Machine-learning estimates for known or invented materials.

Within ML-r2SCAN+rVV10, tetragonal Si3Ge(112) [diamond structure (110)] on top of rhombohedral Ba3As2O8(0001) (remark: this method failed a lab check) is found to have a work of separation of 0.3 J m-2.
F-43m LiZnN(110) on P4mm BaTiO3(100) was studied in ML-r2SCAN+rVV10 (remark: this method failed a lab check), where its work of separation equals 2.4 J m-2.
Within ML-r2SCAN+rVV10, R-3m Ba2NF(10-14) on Fm-3m Rb2PbCl6(110) (remark: this method failed a lab check) is found to have a work of separation of 1.1 J m-2.
Fm-3m Al(100) on Pnnm InS(010), fit 2 was studied in ML-r2SCAN+rVV10 (remark: this method failed a lab check), where its work of separation equals 1.2 J m-2.
rhombohedral MoS2(0001) on top of monoclinic La2Si2O7(011) was studied in ML-r2SCAN+rVV10 (remark: this method failed a lab check), where its work of separation equals 0.3 J m-2.
Within ML-r2SCAN+rVV10, cubic FeS2(100) on top of fcc Cu(110), lattice match 4 (remark: this method failed a lab check) is found to have a work of separation of 1.9 J m-2.
Within ML-r2SCAN+rVV10, emplectite BiCuS2(100) on top of cubic BaSnO3(100), lattice match 2 (remark: this method failed a lab check) is found to have a work of separation of 1.0 J m-2.
Within ML-r2SCAN+rVV10, 1T'-MoTe2(001) on top of tetragonal Ga2AsP(100) [zincblende (110)] (remark: this method failed a lab check) is found to have a work of separation of 0.3 J m-2.
Within ML-r2SCAN+rVV10, rhombohedral Ni3Se2(10-11) on top of cubic Li3Sb(110), lattice match 3 (remark: this method failed a lab check) is found to have a work of separation of 0.9 J m-2.
Within ML-r2SCAN+rVV10, P21/m HfS3(001) on Pm-3m K3OI(100) (remark: this method failed a lab check) is found to have a work of separation of 0.6 J m-2.
Within ML-r2SCAN+rVV10, Im-3m Li(100) on I4/m Ti4O5(001) (remark: this method failed a lab check) is found to have a work of separation of 1.5 J m-2.
Within ML-r2SCAN+rVV10, cubic CdTe(111)B on top of tetragonal Ba3TiS5(001) (remark: this method failed a lab check) is found to have a work of separation of 0.8 J m-2.
cubic NaF(100) on top of rhombohedral GaBO3(10-14) was studied in ML-r2SCAN+rVV10 (remark: this method failed a lab check), where its work of separation equals 0.5 J m-2.
rhombohedral NaScO2(0001) on top of cubic Ca3SnO(110) was studied in ML-r2SCAN+rVV10 (remark: this method failed a lab check), where its work of separation equals 1.4 J m-2.
Within ML-r2SCAN+rVV10, cubic GaP(100) on top of rhombohedral NaScO2(10-14), lattice match 2 (remark: this method failed a lab check) is found to have a work of separation of 0.9 J m-2.
Pmc21 InGaN2(100) [wurtzite (11-20)] on P42/nmc ZrO2(001) was studied in ML-r2SCAN+rVV10 (remark: this method failed a lab check), where its work of separation equals 1.9 J m-2.
Within ML-r2SCAN+rVV10, Fm-3m ThSe(100) on Pna21 ZnCl2(010) (remark: this method failed a lab check) is found to have a work of separation of 1.0 J m-2.
Within ML-r2SCAN+rVV10, tetragonal SrHCl(001) on top of orthorhombic PdS2(001) (remark: this method failed a lab check) is found to have a work of separation of 0.3 J m-2.
Within ML-r2SCAN+rVV10, α2-Ti3Al(0001) on top of hexagonal Sr(0001) (remark: this method failed a lab check) is found to have a work of separation of 1.9 J m-2.
trigonal TiTe2(0001) on top of C15 NdMg2(111) was studied in ML-r2SCAN+rVV10 (remark: this method failed a lab check), where its work of separation equals 1.6 J m-2.
cubic VN(100) on top of tetragonal SrO2(001) was studied in ML-r2SCAN+rVV10 (remark: this method failed a lab check), where its work of separation equals 1.3 J m-2.
perovskite GdScO3(100) on top of cubic InP(110) was studied in ML-r2SCAN+rVV10 (remark: this method failed a lab check), where its work of separation equals 1.1 J m-2.
α-BaCu2S2(001) on top of cubic CuCl(110) was studied in ML-r2SCAN+rVV10 (remark: this method failed a lab check), where its work of separation equals 0.9 J m-2.
trigonal ThCu2P2(0001) on top of orthorhombic As2SO6(001) was studied in ML-r2SCAN+rVV10 (remark: this method failed a lab check), where its work of separation equals 0.3 J m-2.